Q: What does ML-r2SCAN+SOC give for Mn3SiSe5 (space group P21/c)?
A: The conduction spin splitting is 0 meV.

Task: estimate the ML-r2SCAN+SOC result for RbGaGe2O6 (space group C2/c).
Answer: conduction spin splitting 0 meV